Properties predicted by machine learning (not first-principles results)

The (111) surface of MnFeCo2 [P4/mmm] was studied in ML-r2SCAN, where its electron work function equals 4.8 eV.
Within ML-r2SCAN, the (10-12) surface of Ti2CuZn3 [P63/mmc] is found to have an electron work function of 4.1 eV.
Within ML-r2SCAN, the (121) surface of Ta₂NbW₃Mo₆ [Immm] is found to have an electron work function of 4.4 eV.
Within ML-r2SCAN, the (103) surface of ZrNiSiP [P4/nmm] is found to have an electron work function of 4.3 eV.
The (011) surface of Sr₂LaCu₂ScSi₃ [Cmcm] was studied in ML-LDA, where its electron work function equals 3.4 eV.
The (201) surface of PbPd₆Cu [P4/mmm] was studied in ML-r2SCAN, where its electron work function equals 4.7 eV.
Within ML-r2SCAN, the (112) surface of Co₅Ge₃ [I4/mcm] is found to have an electron work function of 4.6 eV.
Within ML-r2SCAN, the (100) surface of NbIr [Pm3̄m] is found to have an electron work function of 4.4 eV.
Within ML-PBEsol, the (001) surface of CoPd [Pmma] is found to have an electron work function of 4.9 eV.
Within ML-r2SCAN+rVV10, the (110) surface of CoSi [Pm3̄m] is found to have an electron work function of 4.9 eV.
The (100) surface of V₂CrGa [Ama2] was studied in ML-r2SCAN, where its electron work function equals 4.1 eV.
The (101̄1) surface of Ca₆Mg₂₁Si₂ [R3m] was studied in ML-r2SCAN, where its electron work function equals 3.4 eV.
Within ML-r2SCAN, the (101̄) surface of PdCu₅Zn₄ [C2/m] is found to have an electron work function of 4.5 eV.
Within ML-r2SCAN, the (201) surface of ScAu₃ [Pmmn] is found to have an electron work function of 4.4 eV.
Within ML-r2SCAN, the (111) surface of Ca₂ScPd₉ [P4/mmm] is found to have an electron work function of 3.8 eV.
Within ML-r2SCAN, the (112) surface of Sr₆Zn₂Bi [Immm] is found to have an electron work function of 2.6 eV.